Estimated by a model fitted to DFT

Task: estimate the ML-estimated r²SCAN+rVV10 result for Cr(100) grown on KNdTe2(10-11) (remark: this method failed a lab check: work of separation).
Answer: W_sep 0.76 J/m²

Task: estimate the ML-estimated r²SCAN+rVV10 result for PdSi(101) grown on ScSb(100).
Answer: W_sep 1.63 J/m²